Estimated by a model fitted to DFT

ML-predicted HSE06 predicts that the 1NN complex of the P_Ti substitutional defect with Sn substituting for Ti in anatase (TiO2) has a binding energy with pair and constituents neutral of 0.14 eV. ML-estimated HSE06 gives a complex of Be in place of one B atom and an O_i interstitial in bulk hexagonal BN (remark: shallow levels aren't counted) a transition level above valence band (+1/0) of 0.45 eV. ML-estimated HSE06 predicts that the 1NN complex of an extra C atom between lattice sites with substitutional Ca on the Ga site in wurtzite GaN has a neutral complex dissociation energy of 2.47 eV. surrogate HSE06 predicts that a nearest-neighbor pair of a H interstitial and Na on the Al site in α-Al2O3 (R-3c) (remark: shallow levels aren't counted) has a ε(-1/-3) − E_V of 6.52 eV. surrogate HSE06 predicts that an O interstitial beside a Cu_i interstitial in α-quartz SiO2 has a stabilization energy of the pair in Cu_i(-1) + O_i(-2) → Cu_i–O_i(-3) of -0.59 eV. surrogate HSE06 gives Bi occupying one Si site paired with Al occupying one Si site at nearest-neighbour distance in c-Si a binding energy (positive if they attract) (Fermi level at mid-gap) of 0.67 eV. estimated r2SCAN gives the interstitial Sb atom in the -1 charge state in CaF2 (Fm-3m) (fluorite-type) an energy barrier for diffusion (excluding formation) of 0.77 eV. ML-estimated HSE06 gives a beryllium interstitial next to an extra, interstitial oxygen atom in 4H-SiC (P63mc) a binding energy at E_F = mid-gap of 1.47 eV. ML-predicted HSE06 predicts that Y in place of one Hf atom beside substitutional Ba on the Hf sublattice in HfZrO4 (Pc) (an ordered alloy) (remark: shallow levels aren't counted) has an energy of the +1/0 transition above the valence band top of 0.64 eV. ML-estimated HSE06 predicts that B occupying one W site and substitutional Nb on the W site side by side in bulk 2H-WSe2 has a neutral-state association energy of 0.38 eV. estimated HSE06 gives the first-neighbour pair formed by substitutional Sr on the Hf site and the Na_Hf substitutional defect in monoclinic HfO2 a binding energy at E_F = mid-gap of -1.05 eV. ML-HSE06 predicts that an extra C atom between lattice sites in the first coordination shell of a single F interstitial in zinc-blende SiGe (F-43m) (an ordered alloy) (remark: shallow levels aren't counted) has a location of ε(0/-1) above the valence band edge of 0.5 eV. estimated HSE06 predicts that a single Fe interstitial in the first coordination shell of interstitial H in β-Ga2O3 (remark: shallow levels aren't counted) has a transition level above valence band (+3/+2) of 1.75 eV. ML-estimated HSE06 predicts that H at an interstitial site next to the Lu_Al substitutional defect in wurtzite AlN (P63mc) has a binding energy for E_F pinned at the valence band's top of 0.6 eV. ML-estimated HSE06 predicts that a W_Al substitution beside a Mo atom occupying a La site in rhombohedral LaAlO3 (remark: shallow levels aren't counted) has a transition level above valence band (-2/-3) of 5.14 eV. surrogate HSE06 predicts that W migration by the vacancy mechanism in Sc2O3 (Ia-3) (bixbyite, on Sc's site, paired with a vacancy of Sc, charge -2) has a migration barrier of 3.21 eV.